Estimates for ideal, clean interfaces

formula; method; remark; work of separation [J/m²]
tetragonal TaTe4(100)/hexagonal Pd2Ge(10-10); ML-estimated r2SCAN+rVV10; -; 1.36
fcc Ag(110)/A15 Nb3Au(100); ML-estimated r2SCAN+rVV10; -; 2.92
cubic YSe(100)/MoSi2-type TaNi2(001); ML-estimated r2SCAN+rVV10; -; 2.14
NiAl(110) coating on ZrSiO4(100) (zircon structure); ML-estimated r2SCAN+rVV10; this method failed a lab check: a work of adhesion's change between two substrates; 0.9
cubic Fe(110)/cubic ZrO2(111); ML-estimated r2SCAN+rVV10; this method failed a lab check: work of separation; 1.59
trigonal SrMg2Bi2(0001)/orthorhombic Cs2Se3(110); ML-estimated r2SCAN+rVV10; -; 0.43
Pm-3m PrMg(100) on Fm-3m LiH(100); ML-estimated r2SCAN+rVV10; this method failed a lab check: work of separation; 0.67
rutile IrO2(101)/antiperovskite Ti3AlN(110); ML-estimated r2SCAN+rVV10; -; 6
hexagonal Zr(0001)/tetragonal AgGaS2(101); ML-estimated r2SCAN+rVV10; this method failed a lab check: work of separation; 2.96
hexagonal Zr(0001)/cubic Fe4N(111); ML-estimated r2SCAN+rVV10; -; 4.75
Pnma Pt2Ge3(100) on I41/amd MoB(001); ML-estimated r2SCAN+rVV10; -; 2.87
cubic ZrRu(111)/tetragonal CuGaSe2(110); ML-estimated r2SCAN+rVV10; this method failed a lab check: work of separation; 2.63
orthorhombic CoGe2(111)/tetragonal Mo2B(001); ML-estimated r2SCAN+rVV10; -; 4.01
antifluorite Li2O(111)/orthorhombic InVO4(010); ML-estimated r2SCAN+rVV10; -; 0.57
hexagonal Hf5Si3(10-11)/bcc W(110); ML-estimated r2SCAN+rVV10; -; 4.31
perovskite Ti3AlC(100)/tetragonal Zr3Te(100); ML-estimated r2SCAN+rVV10; -; 3.22
fcc Cu(111)/cubic TbHg(111); ML-estimated r2SCAN+rVV10; -; 2.38
Zr(0001) coating on CaSnO3(001) (orthorhombic perovskite structure); ML-estimated r2SCAN+rVV10; this method failed a lab check: a work of adhesion's change between two substrates; 4.68
Fm-3m TaC(100) on Fm-3m RbCl(100); ML-estimated r2SCAN+rVV10; this method failed a lab check: work of separation; 0.42
orthorhombic Nb3B4(001)/α-V3S(110); ML-estimated r2SCAN+rVV10; -; 4.94
rock-salt InTe(110)/orthorhombic BaCu2Se2(001); ML-estimated r2SCAN+rVV10; this method failed a lab check: work of separation; 1.11
monoclinic MoO2(100)/cubic ZrIr3(111); ML-estimated r2SCAN+rVV10; -; 2.58
bcc Nb(111)/cubic AlAs(100); ML-estimated r2SCAN+rVV10; this method failed a lab check: work of separation; 3.33
I4/mcm Fe2B(101) on F-43m TiPtGe(110); ML-estimated r2SCAN+rVV10; this method failed a lab check: work of separation; 3.8